These notes report only estimates from a machine-learned model of what the named methods would give, not calculations or measurements. Some random noise has been added.

With ML-predicted r²SCAN, the impurity-modified work of separation for Ag(111)/SiO2(101) (α-cristobalite type) with 4.9 atoms of H per square nanometre between film and substrate (remark: not checked against measurements) is 0.1 J m⁻².
The ML-predicted r²SCAN value of the interfacial work of separation for Ir(111) on fluorite-structured CeO2(111) with 5.6 B atoms per square nanometre trapped beneath the film (remark: not checked against measurements) is 2.16 J m⁻².
With exchange and correlation described by ML-predicted HSE, the pair binding energy (neutral charge states, negative if unbound) for an extra vanadium atom on the monolayer immediately neighbouring a vacancy on the Se sublattice in monolayer MoSe2 is 2.5 eV.
[ML-predicted r²SCAN] The segregation energy (minimum dopant energy over interface sites minus its energy within the semiconductor) for Be at a site normally held by Si at the interface of Si(110) with an overlayer of HfGe2 (remark: an idealized interface) is -1.49 eV.
In this work, the relaxed interfacial work of separation for Sn(100) on matlockite-structured LaOBr(001) with 6.8 atoms of Cl per square nanometre where the two meet (remark: not checked against measurements) at the ML-predicted r²SCAN level is 0.06 J m⁻².
Question: For silicon-I containing interstitial W attached to the Te2V cluster, what is the incremental binding energy (separate cluster and interstitial minus the combined complex, all neutral) in ML-predicted HSE? Answer: 2.1 eV.
Going by ML-predicted r²SCAN, the interfacial dopant segregation energy for substitutional N placed at the WC (WC type)-on-Si(001) interface (remark: an idealized interface) should be -2.62 eV.
Our ML-predicted r²SCAN estimate of the dopant segregation energy (positive if the dopant prefers the semiconductor interior to every interface site) for Fe at an interstitial site placed at the V3Pd-on-Si(111) interface (remark: an idealized interface) is -2.7 eV.
If you need the complex binding energy (neutral pair from neutral constituents, > 0 is attractive) for the La_Ge–Ni_i complex in diamond-cubic Ge, ML-predicted HSE gives about 1.9 eV.
The table lists the ML-predicted r²SCAN segregation energy (dopant energy at the best interface site minus that inside the semiconductor) for an extra Al atom between lattice sites where Ag3Sb (relaxed from COD 1510041) meets Si(111) (remark: an idealized interface) as -2.6 eV.
